crystal, functional, density [g/cm³]
"melt-quenched amorphous As-Te-Se (27 at.% Te and 12 at.% Se, balance As)", an ML model of a learned potential, 4.93
"melt-quenched amorphous Te-Sb-Si (11 at.% Sb and 7 at.% Si, balance Te)", an ML model of a learned potential, 5.63
"melt-quenched amorphous Ge-Sb-Se (24 at.% Sb and 24 at.% Se, balance Ge)", an ML model of a learned potential, 5.12
melt-quenched amorphous silicon yttrium aluminum oxide (Si0.53Y0.37Al0.1O1.765), an ML model of a learned potential, 3.45
amorphous Ge35Sb15S50, an ML model of a learned potential, 3.77
"melt-quenched amorphous Se-Al-S (18 at.% Al and 18 at.% S, balance Se)", an ML model of a learned potential, 3.52
melt-quenched amorphous titanium silicon tantalum oxide (Ti0.67Si0.27Ta0.06O2.03), an ML model of a learned potential, 3.80
amorphous Ta48Ge39Sr13 oxide, an ML model of a learned potential, 5.42
melt-quenched amorphous silicon magnesium aluminum tantalum oxide (Si0.42Mg0.25Al0.18Ta0.15O1.735), an ML model of a learned potential, 3.50
amorphous Ge29As20Ga13Se33Te5, an ML model of a learned potential, 4.79
amorphous Al38Si28Sc27Ti7 oxynitride with 25% N, an ML model of a learned potential, 3.14
"melt-quenched amorphous Te-Ga-As (16 at.% Ga and 8 at.% As, balance Te)", an ML model of a learned potential, 5.47
amorphous Mg56Al33Ta11 oxide, an ML model of a learned potential, 3.89
amorphous Se58Ta21Sc21 oxide, an ML model of a learned potential, 4.41
"melt-quenched amorphous As-Te-S-Sb (28 at.% Te, 25 at.% S and 19 at.% Sb, balance As)", an ML model of a learned potential, 4.79
melt-quenched amorphous Al20.9Si17.1O54.5N7.4, an ML model of a learned potential, 2.67
"melt-quenched amorphous Se-Ga-Sb (9 at.% Ga and 8 at.% Sb, balance Se)", an ML model of a learned potential, 4.48
melt-quenched amorphous Si28.6Ta4.7Y2.9O44.6N19.1, an ML model of a learned potential, 3.54
"melt-quenched amorphous Sb-Si-Ge (25 at.% Si and 7 at.% Ge, balance Sb)", an ML model of a learned potential, 5.21
amorphous S48Al47Sr5 oxynitride with 23% N, an ML model of a learned potential, 3.11
amorphous La42Si33Mg25 oxide, an ML model of a learned potential, 4.57
"melt-quenched amorphous Se-Ge-Sb (27 at.% Ge and 3 at.% Sb, balance Se)", an ML model of a learned potential, 3.99
amorphous Sb22Ge11Si7Se60, an ML model of a learned potential, 4.50
"melt-quenched amorphous Si-Ge-Te (31 at.% Ge and 31 at.% Te, balance Si)", an ML model of a learned potential, 4.48